Learned estimates of DFT results (not calculations).

## LaYW$_2$C$_3$ (Cm)
ML-HSE06 results
estimated band gap E$_g$: 0.00 eV

## Li3Ta4Mo2O18 (Pmc21), neutral O vacancy, O-rich
ML-r²SCAN results
defect formation enthalpy ΔH$_f$: 0.00 eV

## melt-quenched amorphous Al$_2$O$_3$-Li$_2$O-SiO$_2$ (molar ratio 61.9:28.6:9.5)
ML-r2SCAN+rVV10 results
remark: a learned potential made the glass
Young's modulus E: 118 GPa

## interface of NaTaO$_3$ with NaNbO$_3$ grown on SrSnO$_3$(001)
an ML model of a dielectric-dependent hybrid + spin-orbit coupling results
remark: this method failed a lab check
conduction band offset E$_c$(second layer) − E$_c$(first layer): -0.71 eV

## melt-quenched amorphous ZrO$_2$-Ta$_2$O$_5$-SiO$_2$-La$_2$O$_3$ (molar ratio 74:13.3:10.4:2.3)
ML-r2SCAN+rVV10 results
remark: a learned potential made the glass
Young's modulus E: 118 GPa

## a-HfSiO$_4$–crystalline Y interface
ML-r²SCAN results
remark: a learned potential made the glass; this method failed a lab check
effective work function: 3.65 eV

## melt-quenched amorphous Te$_{87}$Al$_{10}$Si$_3$
ML-r2SCAN with HSE06's shift results
remark: a learned potential made the glass; this method failed a lab check
estimated optical band gap E$_g$ from the Tauc plot: 0.63 eV

## interface of Ca$_{0.5}$Pb$_{0.5}$Zr$_{0.5}$Ge$_{0.5}$O$_3$ with NaNbO$_3$ grown on SrTiO$_3$(001)
an ML model of a dielectric-dependent hybrid + spin-orbit coupling results
remark: this method failed a lab check
conduction band offset E$_c$(second layer) − E$_c$(first layer): -2.19 eV